| Crystal | Theory | Remark | Valence offset (film less substrate) [eV] |
|---|---|---|---|
| Ibam Ba2ZnBi2(010)/P4/nmm PbClF(001) interface | ML-r2SCAN+rVV10 with HSE06 band edges | - | 4.33 |
| R-3m KDyS2(10-14)/R-3m Ba3As2O8(0001) interface | ML-r2SCAN+rVV10 with HSE06 band edges | 4f levels left out | 2.45 |